Properties predicted by machine learning for real and hypothetical materials (not first-principles results):

ML-r²SCAN run on Ca3Ag3Sn (C2/m) finished: ε_2 at 0.5 eV excluding the intraband (Drude) term = 64
ML-r²SCAN run on La5Ba4F (Immm, No. 71) finished: ε_2 at 0.5 eV excluding the intraband (Drude) term = 68
ML-r²SCAN run on Ag2ZrMg (P4/mmm) finished: ε_2 at 0.5 eV excluding the intraband (Drude) term = 61
ML-r²SCAN run on ZrAuZn11 (R-3m, No. 166) finished: ε_2 at 0.5 eV excluding the intraband (Drude) term = 67
ML-r²SCAN run on Ru2AuSi2 (I4/mmm, No. 139) finished: ε_2 at 0.5 eV excluding the intraband (Drude) term = 25.9
ML-r²SCAN run on Ba2RhTeZn6 (Fm-3m, No. 225) finished: ε_2 at 0.5 eV excluding the intraband (Drude) term = 13.3
ML-r²SCAN run on Ba6PtIn (I4/mmm, No. 139) finished: ε_2 at 0.5 eV excluding the intraband (Drude) term = 47
ML-r²SCAN run on Sr2Ca4ZrPd12 (P-43m, No. 215) finished: ε_2 at 0.5 eV excluding the intraband (Drude) term = 48
ML-r²SCAN run on Sr3Ni3Si7 (Amm2, No. 38) finished: ε_2 at 0.5 eV excluding the intraband (Drude) term = 64
ML-r²SCAN run on Hf3Nb12In (P4/mmm, No. 123) finished: ε_2 at 0.5 eV excluding the intraband (Drude) term = 141
ML-r²SCAN run on Sc2Mg2Cu15 (R-3m) finished: ε_2 at 0.5 eV excluding the intraband (Drude) term = 158
ML-r²SCAN run on Ho4SeS4 (C2/m) finished: ε_2 at 0.5 eV excluding the intraband (Drude) term = 8.8
ML-r²SCAN run on La4PtAsS2 (P2/m, No. 10) finished: ε_2 at 0.5 eV excluding the intraband (Drude) term = 38.6
ML-r²SCAN run on LaZnTiFe2 (I-4m2, No. 119) finished: ε_2 at 0.5 eV excluding the intraband (Drude) term = 65
ML-r²SCAN run on Np3Al2N (P4132) finished: ε_2 at 0.5 eV excluding the intraband (Drude) term = 57
ML-r²SCAN run on Ca4PdAl3 (Pmm2, No. 25) finished: ε_2 at 0.5 eV excluding the intraband (Drude) term = 60
ML-r2SCAN+rVV10 run on YLa3Pd (Pmn21, No. 31) finished: ε_2 at 0.5 eV excluding the intraband (Drude) term = 81
ML-r²SCAN run on Nb3Ni3Al2 (Pmmm) finished: ε_2 at 0.5 eV excluding the intraband (Drude) term = 89
ML-r²SCAN run on Mg3Zn9In2 (Immm, No. 71) finished: ε_2 at 0.5 eV excluding the intraband (Drude) term = 143
ML-r²SCAN run on LaPd2ZnS (P4/nmm, No. 129) finished: ε_2 at 0.5 eV excluding the intraband (Drude) term = 41.6
ML-r²SCAN run on YMgPdZn (F-43m) finished: ε_2 at 0.5 eV excluding the intraband (Drude) term = 87
ML-r²SCAN run on W4MnSi2 (Ima2, No. 46) finished: ε_2 at 0.5 eV excluding the intraband (Drude) term = 81
ML-r²SCAN run on HfZr4Sc3V8N16 (C2/m, No. 12) finished: ε_2 at 0.5 eV excluding the intraband (Drude) term = 40.6
ML-r²SCAN run on Rh2Ga (P63/mmc, No. 194) finished: ε_2 at 0.5 eV excluding the intraband (Drude) term = 52